ML estimates for possibly hypothetical materials

ML GeS/Pd(100) by ML-r²SCAN+rVV10 → unrelaxed interfacial cleavage energy 2.96 J/m^2
BaHfN2 (R-3m), interstitial Hf by ML-DD-RSH-CAM (remark: further charges may be stable) → charge-state transition level (+1/0) referenced to the VBM 1.05 eV
Rh(111) on ZrO2(210) (polar orthorhombic hafnia structure) by ML-r²SCAN+rVV10 (remark: this method failed a lab check) → work of separation (WoS) 1.53 J/m^2
Mg2MnAu8 (Immm), (112) surface by ML-DFT-r2SCAN → surface energy per unit area 0.96 J/m^2